Q: What does ML-hybrid DFT (HSE06) give for Rh₂Sc₃SrO₄ (Cmm2)?
A: The estimated energy gap is 0.0 eV.

Task: estimate the ML-hybrid DFT (HSE06) result for LiEuGeO₄ (Ama2).
Answer: estimated energy gap 3.6 eV

Q: What does ML-hybrid DFT (HSE06) give for Cu₁₂Si₃S₈ (Fm-3m)?
A: The estimated energy gap is 1.5 eV.

Q: What does ML-G0W0 with spin-orbit coupling give for Ba₂MgN₆H₁₂ (R-3)?
A: The estimated energy gap is 5.1 eV.

Q: What does ML-hybrid DFT (HSE06) give for Ni₂Mn₄N₃Cl₃ (Pbca)?
A: The estimated energy gap is 2.0 eV.

Task: estimate the ML-DD-RSH-CAM with spin-orbit coupling result for SnHgF₄ (P4/mmm).
Answer: estimated energy gap 3.8 eV

Task: estimate the ML-hybrid DFT (HSE06) result for MgP₄O₆Cl₁₀ (P-1).
Answer: estimated energy gap 6.0 eV

Q: What does ML-hybrid DFT (HSE06) give for AlCd₂AgS₄ (I-4)?
A: The estimated energy gap is 2.4 eV.

Q: What does ML-hybrid DFT (HSE06) give for CrLiCl₄ (Imma)?
A: The estimated energy gap is 3.5 eV.

Q: What does ML-hybrid DFT (HSE06) give for InCoLa₃S₇ (P6₃)?
A: The estimated energy gap is 2.5 eV.

Q: What does ML-hybrid DFT (HSE06) give for V₃Ti₂O₁₀ (Pmn2₁)?
A: The estimated energy gap is 2.0 eV.

Task: estimate the ML-hybrid DFT (HSE06) result for Y₆As₂TeV₃ (C2/m).
Answer: estimated energy gap 0.0 eV

Q: What does ML-hybrid DFT (HSE06) give for ScSbSe₃ (P2₁/c)?
A: The estimated energy gap is 1.6 eV.

Task: estimate the ML-hybrid DFT (HSE06) result for CrLi₃N₃ (Cmc2₁).
Answer: estimated energy gap 2.2 eV

Q: What does ML-hybrid DFT (HSE06) give for Ga₈Gd₁₆O₃₅ (P1)?
A: The estimated energy gap is 3.6 eV.

Q: What does ML-hybrid DFT (HSE06) give for Sc2Ti4Co7Ge7 (Im-3m)?
A: The estimated energy gap is 0.0 eV.